Values estimated by a neural network (not calculations):

Formula & Space group & Theory & Absorption cross section per unit volume of a small sphere in water from 400 to 700 nm [μm²/μm³] \\
\hline
Ca₂YIn₆GePt₇ & Cm, #8 & ML-DFT-r2SCAN & 19.6 \\
Ca₂La₉Mg₄In₂₄Pd₉ & Cm, #8 & ML-DFT-r2SCAN & 15.4 \\
Ni₂CuAg & P4/mmm, #123 & ML-DFT-r2SCAN & 20.0 \\
Ca₃Ag₃SbP₂ & P6̄2m, #189 & ML-DFT-r2SCAN & 6.54 \\
Mg₈TiAl₁₄Ga₂Fe₇ & Amm2, #38 & ML-DFT-r2SCAN & 10.9 \\
Pa₈PdPt₂ & C2/m, #12 & ML-DFT-r2SCAN & 12.3 \\
Au₂CdSn & Pm, #6 & ML-DFT-r2SCAN & 10.9 \\
Ir₅Au & Cmmm, #65 & ML-DFT-r2SCAN & 7.90 \\
Sr₂Ir₂Cd & P1, #1 & ML-DFT-r2SCAN & 15.2 \\
Y₅Mg₂Sc₂Pd₄ & Fmm2, #42 & ML-DFT-r2SCAN & 25.0 \\
La₅Co₅NiIr & R3̄m, #166 & ML-DFT-r2SCAN & 12.1 \\
Os2VGa & P4/mmm & ML-DFT-r2SCAN & 6.68 \\
Ca₃NiGe₃ & Cmcm, #63 & ML-DFT-r2SCAN & 16.8 \\
MgAg₂In & P4/mmm, #123 & ML-DFT-r2SCAN & 9.3 \\
Ba2Sn4As3O2 & I4/mmm & ML-r2SCAN+rVV10 & 11.5 \\
LaIr₂Al₉ & P6/mmm, #191 & ML-DFT-r2SCAN & 10.3 \\
ScHfPt & Pnma, #62 & ML-DFT-r2SCAN & 15.5 \\
SrCuHf2Zn & Imm2 & ML-DFT-r2SCAN & 19.6 \\
LaMgCoCu2Sb3Pd2 & Pm & ML-DFT-r2SCAN & 14.7 \\
NbFeAs₂ & I4/mcm, #140 & ML-DFT-r2SCAN & 12.5 \\
Co₂PtTe₆ & C2/m, #12 & ML-DFT-r2SCAN & 14.0 \\
Mg₄Ru₂Ag₃ & P3̄m1, #164 & ML-DFT-r2SCAN & 20.2 \\
Ba₆SiGe₂ & I4̄m2, #119 & ML-DFT-r2SCAN & 16.6 \\
LaPtAg & Cmcm, #63 & ML-DFT-r2SCAN & 18.2 \\